Surrogate-model predictions

{"formula": "P-6m2 ZrTe(10-11) on P-3m1 SrMg2N2(10-11)", "xc": "ML-estimated r2SCAN+rVV10", "remark": "this method failed a lab check: work of separation", "work of interfacial separation [J m-2]": 1.3}
{"formula": "tetragonal SrHBr(001) covered by tetragonal Ta2B(001)", "xc": "ML-estimated r2SCAN+rVV10", "remark": "this method failed a lab check: work of separation", "work of interfacial separation [J m-2]": 0.56}
{"formula": "cubic Na2Se(110) covered by cubic Cu3TaS4(110)", "xc": "ML-estimated r2SCAN+rVV10", "work of interfacial separation [J m-2]": 0.71}
{"formula": "hexagonal NiSb(10-10) covered by tetragonal NbP(103)", "xc": "ML-estimated r2SCAN+rVV10", "work of interfacial separation [J m-2]": 1.46}
{"formula": "Fd-3m YNi2(110) on Fm-3m HgPo(110)", "xc": "ML-estimated r2SCAN+rVV10", "work of interfacial separation [J m-2]": 2.68}
{"formula": "SiO2(101) [I-42d] covered by tetragonal Sr4As2O(101)", "xc": "ML-estimated r2SCAN+rVV10", "work of interfacial separation [J m-2]": 2.64}
{"formula": "body-centered tetragonal In(001) covered by orthorhombic LaRh(111)", "xc": "ML-estimated r2SCAN+rVV10", "work of interfacial separation [J m-2]": 1.89}
{"formula": "monoclinic As2Se3(010) covered by hexagonal NbSi2(0001)", "xc": "ML-estimated r2SCAN+rVV10", "remark": "this method failed a lab check: work of separation", "work of interfacial separation [J m-2]": 1.17}
{"formula": "delafossite PtCoO2(0001) covered by face-centered cubic Ag(110)", "xc": "ML-estimated r2SCAN+rVV10", "work of interfacial separation [J m-2]": 3.39}
{"formula": "scheelite-structured BaWO4(001) covered by Hf(0001)", "xc": "ML-estimated r2SCAN+rVV10", "remark": "this method failed a lab check: a work of adhesion's change between two substrates", "work of separation (WoS) [J m-2]": 2.01}
{"formula": "P63/mcm Hf5Si3(10-10) on Pbca HfO2(010)", "xc": "ML-estimated r2SCAN+rVV10", "remark": "this method failed a lab check: work of separation", "work of interfacial separation [J m-2]": 2.76}
{"formula": "Pnnm Zr2Se(010) on Pm-3n Nb3Te(111)", "xc": "ML-estimated r2SCAN+rVV10", "work of interfacial separation [J m-2]": 3.18}
{"formula": "bcc V(100) covered by tetragonal Mo5Ge3(100)", "xc": "ML-estimated r2SCAN+rVV10", "work of interfacial separation [J m-2]": 3.7}
{"formula": "trigonal CaMg2N2(0001) covered by cubic LaRu2(111)", "xc": "ML-estimated r2SCAN+rVV10", "remark": "this method failed a lab check: work of separation", "work of interfacial separation [J m-2]": 1.38}
{"formula": "MnP-structured NiSi(011) covered by Mg(0001)", "xc": "ML-estimated r2SCAN+rVV10", "remark": "this method has passed no lab check, and failed one on pairs that react", "work of separation (WoS) [J m-2]": 2.24}
{"formula": "monoclinic ScNbO4(010) covered by orthorhombic Nb2C(100)", "xc": "ML-estimated r2SCAN+rVV10", "remark": "this method failed a lab check: work of separation", "work of interfacial separation [J m-2]": 2.13}
{"formula": "cubic Ge(110) covered by anti-ThCr2Si2-type Gd2BiO2(001)", "xc": "ML-estimated r2SCAN+rVV10", "remark": "this method failed a lab check: work of separation", "work of interfacial separation [J m-2]": 2.33}
{"formula": "cubic Pd13Te3(100) covered by hexagonal WC(10-10)", "xc": "ML-estimated r2SCAN+rVV10", "work of interfacial separation [J m-2]": 3.36}
{"formula": "CrB-structured VB(111) covered by Sr(001)", "xc": "ML-estimated r2SCAN+rVV10", "remark": "this method has passed no lab check, and failed one on pairs that react", "work of separation (WoS) [J m-2]": 2.01}
{"formula": "orthorhombic CaZrO3(001) covered by tetragonal Zr3Te(110)", "xc": "ML-estimated r2SCAN+rVV10", "remark": "this method failed a lab check: work of separation", "work of interfacial separation [J m-2]": 2.09}
{"formula": "orthorhombic BaSiN2(010) covered by rhombohedral RbLaO2(10-14)", "xc": "ML-estimated r2SCAN+rVV10", "work of interfacial separation [J m-2]": 0.47}
{"formula": "Fm-3m ScSe(100) on Cmcm NiB(010)", "xc": "ML-estimated r2SCAN+rVV10", "work of interfacial separation [J m-2]": 1.67}
{"formula": "orthorhombic Rb2PtS2(011) covered by hcp Lu(0001)", "xc": "ML-estimated r2SCAN+rVV10", "remark": "this method failed a lab check: work of separation", "work of interfacial separation [J m-2]": 1.19}
{"formula": "P63/mmc BN(0001) on P2/c ScNbO4(110)", "xc": "ML-estimated r2SCAN+rVV10", "work of interfacial separation [J m-2]": 0.31}
{"formula": "orthorhombic Rh2S3(100) covered by face-centered cubic Ag(111)", "xc": "ML-estimated r2SCAN+rVV10", "remark": "this method failed a lab check: work of separation", "work of interfacial separation [J m-2]": 1.46}
{"formula": "cubic RuAl(111) covered by tetragonal TiGa3(001)", "xc": "ML-estimated r2SCAN+rVV10", "work of interfacial separation [J m-2]": 4.72}
{"formula": "β′-NbRu(101) covered by cubic PmPo(100)", "xc": "ML-estimated r2SCAN+rVV10", "work of interfacial separation [J m-2]": 2.36}
{"formula": "Fm-3m YSb(100) on Fm-3m Rh(111)", "xc": "ML-estimated r2SCAN+rVV10", "work of interfacial separation [J m-2]": 2.74}
{"formula": "cubic Laves phase YNi2(111) covered by hexagonal TiB2(0001)", "xc": "ML-estimated r2SCAN+rVV10", "work of interfacial separation [J m-2]": 5.46}
{"formula": "orthorhombic ThS2(001) covered by orthorhombic NiGe(001)", "xc": "ML-estimated r2SCAN+rVV10", "remark": "this method failed a lab check: work of separation", "work of interfacial separation [J m-2]": 1.11}
{"formula": "rhombohedral RbHoS2(0001) covered by bcc Mo(110)", "xc": "ML-estimated r2SCAN+rVV10", "remark": "this method failed a lab check: work of separation", "work of interfacial separation [J m-2]": 0.3}
{"formula": "hexagonal MoS2(0001) covered by orthorhombic FeP2(001)", "xc": "ML-estimated r2SCAN+rVV10", "work of interfacial separation [J m-2]": 0.94}